Machine-learning estimates, not calculations

a D0a Cu3Al(100)/trigonal Er2O2Se(0001) stack was studied in ML-estimated r2SCAN+rVV10 (remark: this method failed a lab check: work of separation), where its interface separation energy equals 1.13 J m-2.
a cubic SrO(100)/orthorhombic SrSnO3(101) stack was studied in ML-estimated r2SCAN+rVV10, where its interface separation energy equals 1.22 J m-2.